Machine-learning estimates, not calculations

At the ML-HSE06 level, F on the S site adjacent to a vanadium interstitial defect in 2H-molybdenum disulfide (remark: shallow levels aren't counted) shows a (0/+) donor level above the valence band of 1 eV.
According to estimated HSE06, the Cu interstitial paired with the Ag_Si substitutional defect at nearest-neighbour distance in c-Si has a binding energy with pair and constituents neutral of 1.23 eV.
According to estimated HSE06, a complex of a N_C substitution and a Cu atom at an interstitial site in cubic diamond (C) (remark: shallow levels aren't counted) has a ε(+2/+1) referenced to the valence band edge of 0.94 eV.
At the estimated HSE06 level, an interstitial H atom and an extra Na atom between lattice sites side by side in zinc-blende ZnSe (F-43m) shows a binding energy (positive if they attract) (H_i(+1) + Na_i(+1) → H_i–Na_i(+2)) of -0.26 eV.
At the ML-estimated HSE06 level, a complex of a single N vacancy and the Br-on-N substitution at nearest-neighbour separation in h-BN (P63/mmc) shows a binding energy of the neutral pair of 1.83 eV.
According to ML-HSE06, Ge on the Ga sublattice in the first coordination shell of the Mn_Ga substitutional defect in wurtzite GaN (P63mc) (remark: shallow levels aren't counted) has a +2/+1 level below the conduction band minimum of 2.79 eV.
According to ML-estimated HSE06, As on O's site next to Zn on Ti's site in anatase TiO2 has a E_B (neutral) of 3.91 eV.
At the estimated HSE06 level, F at an O site next to Na replacing an Al atom in rhombohedral LaAlO3 shows a binding energy for F_O(+1) + Na_Al(+2) → F_O–Na_Al(+3) of 0.27 eV.